Estimated by a model fitted to DFT

We ran surrogate r2SCAN+rVV10 on P6/mmm YbSi2(11-20) on Fm-3m Na2Se(111) (remark: this method failed a lab check: work of separation) and found that its work of separation (WoS) is 0.57 J m⁻².